{"formula": "(001)-oriented SrTa3Sb4 surface", "sg": "Fmmm", "xc": "ML-DFT (PBEsol)", "electron work function [eV]": 2.38}